Machine-learning estimates, not calculations

bcc Nb(110) on cubic Laves phase PrPt2(100); estimated r2SCAN+rVV10; separation work 3.76 J/m^2